Estimated by a model fitted to DFT

{"formula": "platinum digermanide (010)/silver aluminum sulfide (103)", "xc": "estimated r²SCAN+rVV10", "remark": "this method failed a lab check: work of separation", "ideal work of separation (W_sep) [J/m2]": 0.82}
{"formula": "palladium monotelluride (10-11)/scandium monosilicide (111)", "xc": "estimated r²SCAN+rVV10", "ideal work of separation (W_sep) [J/m2]": 1.88}
{"formula": "CoGa(110)/red lead (100)", "xc": "estimated r²SCAN+rVV10", "remark": "this method failed a lab check: work of separation", "ideal work of separation (W_sep) [J/m2]": 1.52}
{"formula": "Fd-3m LaPt2(100) on P42/mnm SnO2(100)", "xc": "estimated r²SCAN+rVV10", "remark": "this method failed a lab check: work of separation", "ideal work of separation (W_sep) [J/m2]": 2.46}
{"formula": "niobium arsenide (001)/tantalum nitride (10-10) (P-62m)", "xc": "estimated r²SCAN+rVV10", "ideal work of separation (W_sep) [J/m2]": 4.19}
{"formula": "P4/mmm NbIr(110) on C2/m CoGe(001)", "xc": "estimated r²SCAN+rVV10", "ideal work of separation (W_sep) [J/m2]": 4.5}
{"formula": "vanadium diboride (10-12)/TmAu(110)", "xc": "estimated r²SCAN+rVV10", "ideal work of separation (W_sep) [J/m2]": 3.19}
{"formula": "P6/mmm NbAu2(10-10) on I-42m Cu2CdGeTe4(110)", "xc": "estimated r²SCAN+rVV10", "remark": "this method failed a lab check: work of separation", "ideal work of separation (W_sep) [J/m2]": 2.62}
{"formula": "copper(001) on a strontium stannate (001) substrate", "xc": "estimated r²SCAN+rVV10", "remark": "this method failed a lab check: a work of adhesion's change between two substrates", "separation work [J/m2]": 1.6}
{"formula": "titanium hydride (112)/HfIr3(110)", "xc": "estimated r²SCAN+rVV10", "ideal work of separation (W_sep) [J/m2]": 4.11}
{"formula": "C2/m BiSe2(10-1) on P42/ncm AuI(001)", "xc": "estimated r²SCAN+rVV10", "ideal work of separation (W_sep) [J/m2]": 0.2}
{"formula": "Pbcn V2C(010) on C2/c YNbO4(22-1)", "xc": "estimated r²SCAN+rVV10", "remark": "this method failed a lab check: work of separation", "ideal work of separation (W_sep) [J/m2]": 2.54}
{"formula": "lanthanum rhodate (100)/potassium magnesium hydride (110)", "xc": "estimated r²SCAN+rVV10", "ideal work of separation (W_sep) [J/m2]": 2.93}
{"formula": "R-3m PdCoO2(0001) on Pnma PdGe(011)", "xc": "estimated r²SCAN+rVV10", "ideal work of separation (W_sep) [J/m2]": 3.7}
{"formula": "niobium carbide (100)/ScRh3(100)", "xc": "estimated r²SCAN+rVV10", "ideal work of separation (W_sep) [J/m2]": 3.42}
{"formula": "vanadium(100)/barium zinc oxysulfide (110)", "xc": "estimated r²SCAN+rVV10", "remark": "this method failed a lab check: work of separation", "ideal work of separation (W_sep) [J/m2]": 2.87}